Approximate values: calculated results with some random noise added.

The approximate r2SCAN+rVV10 with HSE06 band edges valence offset (film less substrate) for Fm-3m SrSe(100) on R-3c Ga2O3(10-11) is 2.6 eV.
Method: approximate HSE; property: migration barrier (in all three dimensions); structure: La migration by the interstitial mechanism in TiO2 (P42/mnm, rutile, charge +3) (remark: The r2SCAN search in the smaller supercell gave a path whose top lies 0.3 eV above this path's highest saddle in that same cell; r2SCAN's barrier changed by -0.38 eV from the smaller supercell to the larger, so it may not be converged in the cell's size; In r2SCAN a form with the displaced host atom further from the guest, or the host further rearranged, lies up to 0.7 eV below the lowest compact form); value: 2.01 eV.
For the unrelaxed work of separation of a Ti(10-10) contact to 1L TiS<sub>3</sub> (remark: the sheet didn't stay whole), approximate r2SCAN+rVV10 yields about 8.49 J/m².
For reference, the approximate HSE06 + spin-orbit coupling hole barrier from the first layer into the second for the junction between Hg<sub>x</sub>Mg<sub>1−x</sub>Te (x = 0.3125) and CdTe, (001) orientation, at the in-plane lattice constant of CdTe is -0.11 eV.
[approximate r2SCAN+rVV10 with HSE06 band edges] The hole barrier from the lower sheet into the upper for ZrNBr on PtSSe (remark: this method failed a lab check: barrier for holes) is about 0.99 eV.
The approximate HSE value of the transition level below conduction band (+1/0) for La on Zr's site next to Sc on Zr's site in monoclinic ZrO2 (P21/c) (remark: the host may rearrange around La_Zr–Sc_Zr(+1); a lower state of La_Zr–Sc_Zr(+1) may be missing; the host may rearrange around La_Zr–Sc_Zr(0)) is 4.49 eV.
[approximate r²SCAN] The segregation energy at the deepest site for C in Cu at 700 K is about -0.73 eV.
The hole barrier obtained with approximate r2SCAN+rVV10 with HSE06 band edges for an orthorhombic FeB(110)/orthorhombic Ba<sub>3</sub>P<sub>4</sub>(110) stack (remark: this method failed a lab check: a barrier's change between two metals on one substrate) is about -0.1 eV.
For the HfH<sub>2</sub>/β-Ga<sub>2</sub>O<sub>3</sub>(010) interface (remark: this method failed its lab check), we find the approximate r2SCAN with HSE06 band edges hole barrier to be about 4.0 eV.
For the hole barrier for a tetragonal Sn(101)/trigonal La<sub>2</sub>O<sub>3</sub>(0001) stack (remark: this method failed a lab check: a barrier's change between two metals on one substrate), the approximate r2SCAN+rVV10 with HSE06 band edges value is 3.62 eV.
